Surrogate-model predictions

diamond cubic Si, H on Si's site next to interstitial Fe; ML-predicted HSE06; binding energy of the 0 complex 1.19 eV
Hf0.5Zr0.5O2 in hafnia's polar orthorhombic form, with Hf and Zr in alternate (001) planes, nearest-neighbour pair of interstitial O and Ca at a site normally held by Zr; estimated HSE06; binding energy, neutral complex from neutral partners 1.4 eV
alpha-quartz SiO2 [P3221], Sc on Si's site next to interstitial Be; ML-estimated HSE06 (remark: shallow levels aren't counted); +1/-1 level relative to the VBM 6.14 eV
diamond, Cr_C with a neighbouring V_C [-2]; ML-r2SCAN; rate-limiting migration barrier 7.39 eV